Estimated by a model fitted to DFT

crystal & method & work per unit area to separate the interface into two free surfaces [J m⁻²] \\
\hline
indium arsenide (110)/yttrium fluoride (010) interface & ML-r2SCAN+rVV10 & 0.4 \\
Fm-3m TbTe(100) on Pmmn Cu3Sn(021) & ML-r2SCAN+rVV10 & 1.2 \\